Estimates for ideal, clean interfaces

Fd-3m LaPt2(110) on R-3m RbLaO2(10-14) was studied in ML-predicted r2SCAN+rVV10 (remark: this method failed a lab check: work of separation), where its work of separation equals 1.04 J/m².
Within ML-predicted r2SCAN+rVV10, a Ru₇B₃ (101̄0)/Co₂B (211) junction is found to have a work of separation of 4.69 J/m².